crystal; space group; system; theory; remark; result
GaSc7; P4/mmm; -; ML-DFT-r2SCAN; -; resistivity ρ at 300 K 97 μΩ-cm
Rb3Na2AuSb2; R-3m, #166; (10-11) facet; ML-DFT-r2SCAN; -; ionisation energy 2.25 eV
amorphous Sc42Al28As21Y9 oxide; -; -; ML-DFT-HSE06; a learned potential made the glass; predicted electronic gap counting tail states 5.05 eV
Sn0.0625Ge0.9375/silicon heterostructure grown on In0.25Al0.75As(001); -; -; ML-HSE06 with spin–orbit coupling; this method failed a lab check; valence band offset (Ge0.9375Sn0.0625 relative to Si) 0.57 eV